These calculated values have been blurred a little, so none is exact

monoclinic HfO2 (P21/c), interstitial H next to interstitial N / approximate HSE (remark: the host may rearrange around H_i–N_i(-4); H_i–N_i(-4) may not be converged; H_i–N_i can rearrange into a lower defect; N_i(-3) can rearrange into a lower defect; the host may rearrange around N_i(-3); N_i can rearrange into a lower defect) / Eb for (Hᵢ-Nᵢ)⁻⁴ formed from Hᵢ⁻¹ + Nᵢ⁻³ (energy released on pairing): -0.47 eV